# ML estimates for known or invented materials (not first-principles results)

Formula & Symmetry & Case & Theory & Remark & Transition level ε(0/1-) measured from the VBM [eV] \\
\hline
W₂O₅ & P2₁ & vacancy on the O sublattice (V_O) & ML-DD-RSH-CAM & further charges may be stable & 1.3 \\
Ga₂Li₂SeS₃ & C2 & vacancy on the Se sublattice (V_Se) & ML-DD-RSH-CAM & further charges may be stable & 3.6 \\
AlCdAsS & P4̄m2 & vacancy on the As sublattice (V_As) & ML-DD-RSH-CAM & further charges may be stable & 1.8 \\
BaBe₂Nb₂O₈ & P2₁/c & native O interstitial (Oᵢ) & ML-r²SCAN with HSE06 band edges & further charges may be stable & 3.0 \\
CoKO & Pnma & native O interstitial (Oᵢ) & ML-r²SCAN+rVV10 with HSE06 band edges & further charges may be stable & 1.4 \\
Sc₂CF₂ & P3̄m1 & native C interstitial (Cᵢ) & ML-r²SCAN+rVV10 with HSE06 band edges & further charges may be stable & 1.4 \\
InSb & F4̄3m & vanadium atom occupying a Sb lattice site & ML-r²SCAN+rVV10 with HSE06 band edges & further charges may be stable & 0.2 \\
ilmenite-type SnCaO₃ & - & N atom occupying an O lattice site (N_O) & ML-DFT-HSE06 & further charges may be stable & 2.7 \\
TiPb₂F₈ & C2/m & native F interstitial (Fᵢ) & ML-DFT-HSE06 & further charges may be stable & 1.1 \\
Al₂₀NiY₁₁O₄₈ & F222 & native O interstitial (Oᵢ) & ML-r²SCAN with HSE06 band edges & further charges may be stable & 2.2 \\
WSr₂O₅ & Cmcm & W-on-Sr antisite (W_Sr) & ML-r²SCAN with HSE06 band edges & further charges may be stable & 4.1 \\
ordered Al₀.₅Ga₀.₅As & I4̄2d & Mg atom occupying an Al lattice site (Mg_Al) & ML-DFT-HSE06 & further charges may be stable & 0.0 \\